Surrogate-model predictions

ML-HSE06 run on monoclinic ZrO2, Ru_i migration, q=+3 finished: migration barrier = 3.22 eV
estimated HSE06 run on 4H-SiC, scandium substitutional on silicon adjacent to a cobalt interstitial defect (Sc_Si–Co_i) finished: complex binding energy (neutral pair from neutral constituents, > 0 is attractive) = 3.06 eV
ML-estimated HSE06 run on tetragonal TiSrO3 (space group I4/mcm, #140), chlorine substitutional on oxygen adjacent to a lithium substitutional on titanium (Cl_O–Li_Ti) (remark: shallow levels aren't counted) finished: (0/2-) level relative to the valence band maximum = 1.07 eV
surrogate HSE06 run on AlAs (space group F-43m), Sb migration by the interstitial mechanism, zinc-blende, charge -1 finished: migration barrier = 0.91 eV
ML-predicted HSE06 run on wurtzite GaN, fluorine interstitial defect adjacent to a manganese interstitial defect (F_i–Mn_i) finished: complex binding energy (F_i (q = -1) + Mn_i (q = 0) ⇌ (F_i-Mn_i) (q = -1), > 0 is attractive) = 0.48 eV
ML-estimated HSE06 run on A-type La2O3, beryllium substitutional on lanthanum adjacent to a cadmium substitutional on lanthanum (Be_La–Cd_La) (remark: shallow levels aren't counted) finished: (+/0) level relative to the valence band maximum = 0.9 eV
surrogate HSE06 run on molybdenite (MoS2) (space group P6_3/mmc, #194), nitrogen substitutional on sulfur adjacent to a sulfur vacancy defect (N_S–Vac_S) (remark: shallow levels aren't counted) finished: (+/0) level relative to the valence band maximum = 0.25 eV
ML-HSE06 run on BN (space group F-43m, #216), carbon substitutional on nitrogen adjacent to a lithium interstitial defect (C_N–Li_i) finished: complex binding energy (C_N (q = 0) + Li_i (q = +1) ⇌ (C_N-Li_i) (q = +1), > 0 is attractive) = 0.5 eV
estimated HSE06 run on zinc blende ZnTe, carbon interstitial defect adjacent to a lithium interstitial defect (C_i–Li_i) (remark: shallow levels aren't counted) finished: (0/-) level relative to the valence band maximum = 1.1 eV
ML-HSE06 run on MgO (space group Fm-3m, #225), sodium substitutional on magnesium adjacent to a beryllium interstitial defect (Na_Mg–Be_i) (remark: shallow levels aren't counted) finished: (+/-) level relative to the valence band maximum = 5.89 eV
surrogate HSE06 run on monoclinic HfO2 (space group P21/c), N on O's site next to interstitial K (remark: shallow levels aren't counted) finished: (2+/0) level relative to the valence band maximum = 1.51 eV
ML-predicted HSE06 run on diamond-cubic Ge (space group Fd-3m), As on Ge's site next to Zn on Ge's site finished: complex binding energy (As_Ge (q = +1) + Zn_Ge (q = -2) ⇌ (As_Ge-Zn_Ge) (q = -1), > 0 is attractive) = 0.87 eV
ML-predicted r2SCAN run on β-Ga2O3, Si_i migration, q=+2 finished: migration barrier = 1.07 eV
surrogate HSE06 run on C (space group Fd-3m), Ga on C's site next to N on C's site finished: complex binding energy (neutral pair from neutral constituents, > 0 is attractive) = 5.57 eV
ML-r2SCAN run on α-quartz SiO2, diffusion of the Te_O-Vac_O complex, q=+2 finished: migration barrier = 4.12 eV
ML-estimated HSE06 run on sinoite (Si2N2O), fluorine substitutional on nitrogen adjacent to a lithium interstitial defect (F_N–Li_i) finished: complex binding energy (F_N (q = 0) + Li_i (q = +1) ⇌ (F_N-Li_i) (q = +1), > 0 is attractive) = 0.57 eV